Rough figures, taken from calculations and perturbed at random

[approximate HSE06] zinc-blende BN [F-43m], B-vacancy-assisted migration of B-site Ca, 4- charge state: three-dimensional migration energy = 3.94 eV
[approximate HSE06] zinc-blende InP [F-43m], In-vacancy-assisted migration of In-site Hf, 2- charge state: three-dimensional migration energy = 1.86 eV
[approximate HSE06] diamond cubic Si [Fd-3m], Te on Si's site next to interstitial O: pair binding energy for neutral pair from neutral constituents (positive means attraction) = 0.31 eV
[approximate HSE06] hafnon (HfSiO₄), complex formed by a Hf vacancy and an interstitial H atom (V_Hf–Hᵢ) (remark: the host may rearrange around v_Hf–H_i(+1)): pair binding energy for V_Hf⁰ + Hᵢ¹⁺ → (V_Hf-Hᵢ)¹⁺ (positive means attraction) = 2.08 eV